La2 Ni1 S5 Zn1 [Cmc2_1] was studied in ML-r2SCAN+rVV10, where its volume per atom equals 20.9 Å³/atom.

Within ML-r2SCAN+rVV10, ScSiN2 [P4/nmm] is found to have a volume per atom of 10.8 Å³/atom.